Neural-network predictions for possibly hypothetical materials.

ML-DFT (r2SCAN) run on NdZnIn (P63/mmc) finished: plasma frequency = 3.41 eV
ML-DFT (r2SCAN) run on hexagonal Lu6P3Sb3Sr4Y6 (#186) finished: plasma frequency = 1.48 eV